Compound; Symmetry; Case; Method; Remark; Result
amorphous Sr67Si33 oxide; -; -; an ML model of a learned potential; -; mass per unit volume 4.0 g/cm3
tetragonal MgTi2Ni4; I4/mmm, No. 139; -; ML-r2SCAN meta-GGA; -; E_form -0.3 eV/atom
AgMo/a-HfSiO4 stack, with 4.5 O/nm² at the interface; -; -; ML-r2SCAN meta-GGA; a learned potential made the glass; work of separation W_sep without relaxation 1.4 J/m²
tetragonal copper indium diselenide (110) with a trigonal magnesium iodide (0001) overlayer; -; -; ML-r2SCAN+rVV10 with HSE06 band edges; -; valence band offset ΔE_v (positive if lower in CuInSe2) -1.4 eV
a-SrO/single-layer molybdenum ditelluride interface; -; -; ML-r2SCAN with hybrid band edges; "a learned potential made the glass; this method failed a lab check"; conduction band offset ΔE_c (positive if lower in MoTe2) 2.3 eV
rhombohedral Ag15Hg2Al15O32; R-3m, No. 166; -; ML-r2SCAN meta-GGA; -; estimated energy gap 1.4 eV
Ba3Al2Zn2W; P4/mmm; (001) surface; an ML model of the study of adsorption in HSE06+D4 (starting from r2SCAN's structures); -; energy of adsorption of CO from the D4-corrected HSE06 hybrid functional -1.4 eV
VI2 homobilayer; -; -; ML-r2SCAN+rVV10; this method failed a lab check; ideal work of separation 0.21 J/m²
monoclinic FePd11Si4; Pm, No. 6; -; ML-r2SCAN meta-GGA; -; estimated energy gap 0.0 eV
orthorhombic SrSnSe2(110); Pmc21, No. 26; from the bulk band edges; ML-HSE06 hybrid DFT; -; VBM depth below vacuum 4.2 eV
MgCN2; P-43m; -; ML-r2SCANh; -; static dielectric constant κ 5.5
olivine-structured beryllium aluminate (101)–platinum (001) interface; -; -; ML-r2SCAN+rVV10 with HSE06 band edges; -; n-type barrier height 5.2 eV
largely disordered AlTl on amorphous Al2O3 with 2 O/nm² between them; -; -; ML-r2SCAN meta-GGA; "a learned potential made the glass; this method failed a lab check"; effective work function 3.7 eV
hexagonal V6SnSb2; P-62m, No. 189; -; ML-r2SCAN meta-GGA; -; E_form -0.1 eV/atom
orthorhombic La2CuS; Cmcm, No. 63; -; ML-r2SCAN meta-GGA; -; E_form -1.2 eV/atom
orthorhombic perovskite-structured lanthanum gallate (100)–zirconium (0001) interface; -; -; ML-r2SCAN+rVV10 with HSE06 band edges; -; n-type barrier height 1.3 eV
tetragonal Sr2ZnAsN; P4/mmm, No. 123; zinc hopping between interstitial positions, path: the easiest; ML-r2SCAN on a learned potential's paths; -; diffusion barrier 0.5 eV
I-42d CdSiAs2(101) on I41/amd TiO2(101); -; -; ML-r2SCAN+rVV10 with HSE06 band edges; -; valence band offset ΔE_v (positive if lower in TiO2) 3.0 eV
hexagonal CaGa4O7(10-11); P63/m, No. 176; from the bulk band edges; ML-r2SCAN meta-GGA; -; VBM depth below vacuum 7.0 eV
wolframite-structured indium tantalate (010)–CuPd (110) interface; -; -; ML-r2SCAN+rVV10; this method failed a lab check; work of separation W_sep 1.4 J/m²
rhombohedral Rb5AgP2(0001); R-3m, No. 166; -; ML-r2SCAN meta-GGA; -; VBM depth below vacuum 1.7 eV
Ba2NCl; R-3m; -; ML-r2SCAN and r2SCAN+rVV10; -; high-frequency dielectric constant 4.8
amorphous Si64Sc33Al3 oxide; -; -; ML-r2SCAN meta-GGA; a learned potential made the glass; energy of formation per atom -3.1 eV/atom
cubic La12Pt6Ag; Im-3, No. 204; -; ML-r2SCAN meta-GGA; -; bare plasma frequency ω_pl 1.9 eV